Estimated by a model fitted to DFT

crystal; functional; remark; work of separation [J m⁻²]
W(111) [Im-3m]/cubic KMgH3(110); ML-predicted r²SCAN+rVV10; this method failed a lab check: work of separation; 1.9
Fm-3m Co2FeAl(100) on I4/mmm Ba2ZrS4(001); ML-predicted r²SCAN+rVV10; this method failed a lab check: work of separation; 1.4